Estimated by a model fitted to DFT

* Fd-3m YNi$_{2}$ (100)/P4$_{2}$/nmc HgI$_{2}$ (001) junction: ML-estimated r2SCAN+rVV10 (remark: this method failed a lab check: work of separation) work of separation (WoS) 2.06 J/m2
* V(110) on SiC(110) (zinc blende structure): ML-estimated r2SCAN+rVV10 (remark: this method failed its lab check) interfacial cleavage energy 4.48 J/m2
* film of In (101) on LaB$_{6}$ (111): ML-estimated r2SCAN+rVV10 (remark: this method has passed no lab check, and failed one on pairs that react) interfacial cleavage energy 0.92 J/m2
* P-6m2 NbN (10-10)/Pm-3m HoRh (111) junction: ML-estimated r2SCAN+rVV10 work of separation (WoS) 2.75 J/m2
* Fd-3m MgCu2(111) on R-3m RbPrSe2(10-14): ML-estimated r2SCAN+rVV10 (remark: this method failed a lab check: work of separation) work of separation (WoS) 1.02 J/m2
* C2/c BiVO$_{4}$ (11-1)/R-3 CaSnO$_{3}$ (0001) junction: ML-estimated r2SCAN+rVV10 work of separation (WoS) 0.83 J/m2
* P4/mmm NbIr (110)/P6$_{3}$/mmc Zn (0001) junction: ML-estimated r2SCAN+rVV10 work of separation (WoS) 3.02 J/m2
* I4/mmm ZrAl3(101) on R-3m RbTbS2(10-14): ML-estimated r2SCAN+rVV10 (remark: this method failed a lab check: work of separation) work of separation (WoS) 1.07 J/m2
* P-6c2 BaTiSi$_{3}$O$_{9}$ (0001)/Fd-3m Si (111) junction: ML-estimated r2SCAN+rVV10 work of separation (WoS) 2.51 J/m2
* Cmc21 Al4CO4(010) on C2/m Ga2O3(100): ML-estimated r2SCAN+rVV10 work of separation (WoS) 0.92 J/m2
* P6$_{3}$mc MoN (10-11)/Fd-3m PrPt$_{2}$ (110) junction: ML-estimated r2SCAN+rVV10 work of separation (WoS) 3.23 J/m2
* Fm-3m Ba$_{2}$MgWO$_{6}$ (100)/P4/nmm AgLaOS (102) junction: ML-estimated r2SCAN+rVV10 work of separation (WoS) 1.38 J/m2
* Fm-3m LaH$_{2}$ (111)/Pbcn W$_{2}$C (010) junction: ML-estimated r2SCAN+rVV10 work of separation (WoS) 3.16 J/m2
* film of Ni (001) on La$_{2}$SiO$_{5}$ (−101): ML-estimated r2SCAN+rVV10 (remark: this method failed a lab check: a work of adhesion's change between two substrates) interfacial cleavage energy 1.46 J/m2
* F-43m AlSb(110) on R-3m Ba3Nb2O8(0001): ML-estimated r2SCAN+rVV10 work of separation (WoS) 0.44 J/m2
* R3m NiS (11-20)/Fm-3m Ni (110) junction: ML-estimated r2SCAN+rVV10 work of separation (WoS) 3.03 J/m2